Estimated by a model fitted to DFT

I41/amd CaCrO4(101) on I4/mmm Ba2ZrO4(001) was studied in ML-r2SCAN+rVV10, where its work of separation equals 0.7 J/m². Ta₅N₆ (0001) [P6₃/mcm] covered by TaN (10-10) [P-62m] was studied in ML-r2SCAN+rVV10, where its work of separation equals 3.56 J/m². Within ML-r2SCAN+rVV10, NbN (100) [Fm-3m] covered by Zr₉S₂ (001) [I4₁/amd] is found to have a work of separation of 3.53 J/m². Within ML-r2SCAN+rVV10, Ru(0001) on Li2O(110) (antifluorite structure) (remark: this method failed a lab check: a work of adhesion's change between two substrates) is found to have a work of separation of 1.4 J/m². HfZrO₄ (001) [P2₁] [ferroelectric hafnia (100)] covered by Ru (10-11) [P6₃/mmc] was studied in ML-r2SCAN+rVV10 (remark: this method failed a lab check: work of separation), where its work of separation equals 1.78 J/m². Within ML-r2SCAN+rVV10, Li₂ZrF₆ (10-11) [P-31m] covered by ThIr₅ (11-21) [P6/mmm] (remark: this method failed a lab check: work of separation) is found to have a work of separation of 0.74 J/m². Within ML-r2SCAN+rVV10, TaBO₄ (110) [I4₁/amd] covered by HfZrO₄ (110) [P-1] [baddeleyite (110)] is found to have a work of separation of 1.35 J/m². YB₁₂ (100) [Fm-3m] covered by NdPt₂ (110) [Fd-3m] was studied in ML-r2SCAN+rVV10, where its work of separation equals 3.36 J/m². Within ML-r2SCAN+rVV10, I-43m Pd16S7(110) on Fd-3m TiW(110) [bcc (110)] is found to have a work of separation of 4.35 J/m². Within ML-r2SCAN+rVV10, Pd₃P₂S₈ (0001) [P-3m1] covered by Mo₃Ga (111) [Pm-3n] (remark: this method failed a lab check: work of separation) is found to have a work of separation of 2.97 J/m². KPrO₂ (0001) [R-3m] covered by Sb₂Te₃ (0001) [R-3m] was studied in ML-r2SCAN+rVV10, where its work of separation equals 0.35 J/m². P-3m1 TiSe2(0001) on Pnnm Ti2Se(010) was studied in ML-r2SCAN+rVV10, where its work of separation equals 1.68 J/m². W(110) on MoN(0001) (δ-MoN structure) was studied in ML-r2SCAN+rVV10 (remark: this method has passed no lab check, and failed one on pairs that react), where its work of separation equals 4.92 J/m². SrCuAs (11-20) [P6₃/mmc] covered by ZrSi₂ (021) [Cmcm] was studied in ML-r2SCAN+rVV10 (remark: this method failed a lab check: work of separation), where its work of separation equals 1.42 J/m². BiO₂ (111) [C2/c] covered by W (111) [Im-3m] was studied in ML-r2SCAN+rVV10 (remark: this method failed a lab check: work of separation), where its work of separation equals 6.05 J/m². Ge (100) [Fd-3m] covered by Na₃OCl (100) [Pm-3m] was studied in ML-r2SCAN+rVV10, where its work of separation equals 1.39 J/m².